trigonal Al4Fe2O9 in #165; ML-r²SCAN+U; hole mass: 5.7 m_e
monoclinic Ag2CrSe6Ti2 in #12; ML-DFT (r2SCAN); hole mass: 0.86 m_e
orthorhombic CsGa3H12Sr in #18; ML-DFT (r2SCAN); hole mass: 3.09 m_e
monoclinic As2NaO7Y in #5; ML-DFT (r2SCAN); hole mass: 4.2 m_e
monoclinic Na2Cr2O7·2H2O in #4; ML-DFT (r2SCAN); hole mass: 22.9 m_e
Dy2S3 in Ia-3; ML-r²SCAN+rVV10, without spin-orbit coupling, averaged at 300 K, over all directions; mean hole mass: 1.73 mₑ
monoclinic Br2PaTe2 in #12; ML-r²SCAN+rVV10; hole mass: 3.07 m_e
half-Heusler PbPtZr; ML-DFT (r2SCAN); hole mass: 0.68 m_e
ZnWO3F2 in Cmcm; ML-DFT (r2SCAN); hole mass: 2.69 m_e
C24H16N2 in P-1; ML-r²SCAN+rVV10; hole mass: 4.7 m_e
tetragonal Ag2SeSiTe4Zn2 in #132; ML-HSE06 with spin-orbit coupling where it matters, averaged at 300 K, over all directions; mean hole mass in HSE06: 0.44 mₑ
monoclinic IrO9P3 in #15; ML-DFT (r2SCAN); hole mass: 4.9 m_e
orthorhombic Al2GeSrTe3Zn in #26; ML-HSE06 with spin-orbit coupling where it matters, averaged at 300 K, over all directions; mean hole mass in HSE06: 0.42 mₑ
monoclinic O12Sb5Y3 in #15; ML-DFT (r2SCAN); hole mass: 3.5 m_e
monoclinic CdK6Sn2Te10Zr2 in #10; ML-r²SCAN+rVV10; hole mass: 0.55 m_e
tetragonal HgK2O2 in #139; ML-r²SCAN+U+rVV10; mean hole mass: 3.8 mₑ
orthorhombic AgCl11Ta2 in #72; ML-DFT (r2SCAN); hole mass: 7.3 m_e
orthorhombic F12GeSe2 in #58; ML-r²SCAN+rVV10; hole mass: 6.0 m_e
monoclinic Br8Cd2PdRb2 in #12; ML-r²SCAN+rVV10; hole mass: 5.5 m_e
cubic K2PaPuS6 in #225; ML-r²SCAN+rVV10; hole mass: 0.76 m_e
triclinic H16N14O in #2; ML-r²SCAN+rVV10; hole mass: 13.6 m_e
triclinic H28C36IN3O4 in #2; ML-r²SCAN+rVV10, averaged at 300 K; mean hole mass: 10.2 mₑ
triclinic CdCs3Te3 in #2; ML-r²SCAN+rVV10; hole mass: 3.10 m_e
tetragonal CrMoO8TeV in #102; ML-r²SCAN+U; hole mass: 5.1 m_e
La4AsPH2O4 in P21/m; ML-DFT (r2SCAN); hole mass: 0.84 m_e
hexagonal cesium tetragermanate in #176; ML-DFT (r2SCAN); hole mass: 3.8 m_e
RbNbSiSe6 in P1; ML-r²SCAN+rVV10; hole mass: 2.21 m_e
monoclinic Ba2F6OSn in #9; ML-DFT (r2SCAN); hole mass: 8.5 m_e
rhombohedral Ca3Ni3PdS8 in #166; ML-r²SCAN+U; hole mass: 1.63 m_e
orthorhombic C7H9N in #43; ML-r²SCAN+rVV10; hole mass: 6.0 m_e
orthorhombic Bi5O12Y3 in #24; ML-DFT (r2SCAN); hole mass: 3.7 m_e
orthorhombic F5FrGe in #74; ML-DFT (r2SCAN); hole mass: 10.4 m_e